At the ML-r2SCAN level, NiTe (nickel(II) telluride) [P63/mmc] shows an αV/3 at 300 K of 16 ppm/K.
At the ML-HSE06 level, amorphous Sb12Si10Te56S22 (remark: a learned potential made the glass) shows a predicted Eg excluding tail states of 1.5 eV.
At the ML-r2SCAN+rVV10 with HSE06 band edges level, Cu (001) deposited on KTaO3 (110) (cubic perovskite structure) shows a φBn of -0.4 eV.
According to ML-r2SCAN, BaEuCu8P4 [P31m] has a formation enthalpy of -0.5 eV atom⁻¹.
At the ML-HSE06 with spin-orbit coupling where it matters, averaged at 300 K level, Sc3Ta2S10 [P-1] shows a direction-averaged hole mass from HSE06 of 1.6 mₑ.
At the ML-r2SCAN level, Tl2NiPd3Se6 [P-3m1] (at T = 300 K) shows an isotopically pure lattice thermal conductivity of 1.4 W m⁻¹ K⁻¹.
At the ML-r2SCAN+rVV10 with HSE06 band edges level, a rhombohedral Ga2O3 (01-12)/BaTa2O6 (010) [C2221] junction shows a VBO (Ga2O3 relative to BaTa2O6) of 0.1 eV.
According to ML-r2SCAN+rVV10 with HSE06 band edges, C_Sb in La3Au3Sb4 [I-43d] (remark: further charges may be stable) has a (0/−) defect level above the top of the valence band of 0.3 eV.
At the ML-r2SCAN level, PmRh4Cd (2 1 0) [F-43m] shows a γ_surf of 1.8 J/m².
According to ML-r2SCAN, Rh2WO6 [Pnnm] has a modulus of elasticity in shear of 92 GPa.
According to an ML model of the study of adsorption in HSE06+D4 (starting from r2SCAN's structures), Ta6VFe (0 0 1) [I4/mmm] has a HSE06+D4 adsorption energy of fluorine of -2.3 eV.
According to an ML model of a learned potential, non-crystalline Se-S-As-Ga (25 at.% S, 20 at.% As and 17 at.% Ga, balance Se) has a mass density of 4.0 g/cm3.